- monoclinic ScGaO2(20-1) surface (No. 12): ML-r2SCAN+rVV10 surface energy per unit area 0.7 J/m^2
- Zn(NH2)F (P1), (011) surface: ML-r2SCAN+rVV10 surface energy per unit area 0.4 J/m^2
- rhombohedral Ho2O(01-12) surface (No. 166): ML-DFT (r2SCAN) surface energy per unit area 1.0 J/m^2
- orthorhombic Ga3BO(031) surface (No. 31): ML-DFT (PBEsol) surface energy per unit area 0.8 J/m^2